Machine-learning estimates, not calculations

When Fm-3m Al(111) on R-3m RbLuSe2(0001) is calculated with surrogate r2SCAN+rVV10 (remark: this method failed a lab check: work of separation), the ideal work of separation (W_sep) is 0.28 J/m².
We ran surrogate r2SCAN+rVV10 on Co2FeAl(111) with a Ti3Se4(10-10) overlayer and found that its ideal work of separation (W_sep) is 2.54 J/m².
We ran surrogate r2SCAN+rVV10 on PbI2(0001) with a CaAg(001) overlayer (remark: this method failed a lab check: work of separation) and found that its ideal work of separation (W_sep) is 0.72 J/m².
We ran surrogate r2SCAN+rVV10 on Ti2AlC(0001) with a WSi2(110) overlayer and found that its ideal work of separation (W_sep) is 4.93 J/m².
We ran surrogate r2SCAN+rVV10 on P6/mmm NbB2(0001) on P63/mmc Ho(10-11) and found that its ideal work of separation (W_sep) is 4.22 J/m².
We ran surrogate r2SCAN+rVV10 on orthorhombic perovskite BaTiO3(100) with an AgGaSe2(101) overlayer and found that its ideal work of separation (W_sep) is 0.45 J/m².
When Ta6S(100) with a NbIr3(110) overlayer is calculated with surrogate r2SCAN+rVV10, the ideal work of separation (W_sep) is 5.35 J/m².
We ran surrogate r2SCAN+rVV10 on cubic CuI(111)A with a VH2(111) overlayer (remark: this method failed a lab check: work of separation) and found that its ideal work of separation (W_sep) is 0.45 J/m².
When Co2B(211) with a Fe2B(001) overlayer is calculated with surrogate r2SCAN+rVV10, the ideal work of separation (W_sep) is 4.71 J/m².
When TiAl3(001) with a Ta2B(101) overlayer is calculated with surrogate r2SCAN+rVV10, the ideal work of separation (W_sep) is 4.22 J/m².
When Ba2NF(10-14) with an AlAs(100) overlayer is calculated with surrogate r2SCAN+rVV10, the ideal work of separation (W_sep) is 1.72 J/m².
We ran surrogate r2SCAN+rVV10 on HoRh(100) with a Ta3B2(111) overlayer and found that its ideal work of separation (W_sep) is 4.92 J/m².
We ran surrogate r2SCAN+rVV10 on Mn3Ga(001) with a Ni(110) overlayer and found that its ideal work of separation (W_sep) is 4.14 J/m².
When ZrRu(110) with a Ti3AlN(110) overlayer is calculated with surrogate r2SCAN+rVV10, the ideal work of separation (W_sep) is 4.19 J/m².
We ran surrogate r2SCAN+rVV10 on P212121 BeO2H2(011) on R-3m RbNdS2(10-14) and found that its ideal work of separation (W_sep) is 0.62 J/m².
We ran surrogate r2SCAN+rVV10 on RuAl(100) with an YRh2(110) overlayer and found that its ideal work of separation (W_sep) is 4.4 J/m².
We ran surrogate r2SCAN+rVV10 on Li2PdO2(001) with an YPd3(100) overlayer (remark: this method failed a lab check: work of separation) and found that its ideal work of separation (W_sep) is 1.34 J/m².
When P6/mmm LaGa2(10-11) on I-42d CuInSe2(110) is calculated with surrogate r2SCAN+rVV10 (remark: this method failed a lab check: work of separation), the ideal work of separation (W_sep) is 1.34 J/m².
When Al(111) with a SrMg(111) overlayer is calculated with surrogate r2SCAN+rVV10, the ideal work of separation (W_sep) is 1.5 J/m².
We ran surrogate r2SCAN+rVV10 on P4/mmm NbIr(101) on P4mm PbTiO3(100) (remark: this method failed a lab check: work of separation) and found that its ideal work of separation (W_sep) is 2.15 J/m².
We ran surrogate r2SCAN+rVV10 on P-3m1 CaMg2As2(10-11) on R-3m MgAl2Se4(0001) and found that its ideal work of separation (W_sep) is 0.25 J/m².
We ran surrogate r2SCAN+rVV10 on SrHg(100) with a CuAu3(111) overlayer and found that its ideal work of separation (W_sep) is 2.29 J/m².
When AlP(100) with a TaAs(001) overlayer is calculated with surrogate r2SCAN+rVV10 (remark: this method failed a lab check: work of separation), the ideal work of separation (W_sep) is 3.24 J/m².
When Nb(110) with a PdHg(101) overlayer is calculated with surrogate r2SCAN+rVV10, the ideal work of separation (W_sep) is 3.3 J/m².